Estimates, from a fitted model

ML-estimated bandgap [eV]:
Mg0.99V0.01Br2 = 5.40
Na3MoBr0.97Cl0.03O4 = 4.46
CdSb4Sr2S9 = 1.79
SnIn2MnS5 = 1.38
Sr9Nb6W2S28 = 1.38
CuCoSO (space group #129) = 0.85
CeSrGe2Se6 = 1.66
Cd1.6Sr0.4CoSe3 = 1.28
ZnBrF = 5.29
Dy2GeS5 = 2.30
Sr2PrV2GaO10 = 3.13
V2ErLaO8 (space group #141) = 3.52
NaZn2AuBr2O3 = 2.95
Hg0.9In0.1S = 1.44
HgNaPS4 = 2.96
Bi2WSe6 = 0.73
CoYb2S4 (space group #227) = 1.65
GdNaK2I6 = 3.29
Al2Hg5S8 = 2.10
Ga3ScNa4BaTe9 = 1.18
Li2Te0.95O0.05I6 = 1.60
Mo0.19W0.81S2 = 2.09
Cs1.84Na0.16O = 1.94
Hg6Rb2S7 = 1.60